Estimates for ideal, clean interfaces

When Ti2N(111) covered by Ag(100) is calculated with surrogate r2SCAN+rVV10, the work of separation is 2.9 J/m2.
We ran surrogate r2SCAN+rVV10 on TaRu(111) covered by MoN(10-11) and found that its work of separation is 4.1 J/m2.
We ran surrogate r2SCAN+rVV10 on NaLuS2(0001) covered by rhombohedral BaTiO3(11-20) and found that its work of separation is 0.6 J/m2.
We ran surrogate r2SCAN+rVV10 on La2TiO5(100) covered by WS2(0001) and found that its work of separation is 0.4 J/m2.
When P4/mmm CoPt(101) on P42/mnm FeF2(001) is calculated with surrogate r2SCAN+rVV10 (remark: this method failed a lab check: work of separation), the work of separation is 1 J/m2.
When hexagonal MoTe2(0001) covered by YbSi2(10-11) is calculated with surrogate r2SCAN+rVV10 (remark: this method failed a lab check: work of separation), the work of separation is 0.5 J/m2.
When PtAl(110) covered by Nb3Si2(110) is calculated with surrogate r2SCAN+rVV10, the work of separation is 4.3 J/m2.
We ran surrogate r2SCAN+rVV10 on Sr(10-11) covered by TiSi2(001) [Cmcm] and found that its work of separation is 1.5 J/m2.